Machine-learning estimates, not calculations

monoclinic ZrO2, substitutional Se on the O site with the O monovacancy as its nearest neighbour by ML-predicted HSE06 => stabilization energy of the pair in Se_O(-1) + v_O(-1) → Se_O–v_O(-2) 0.6 eV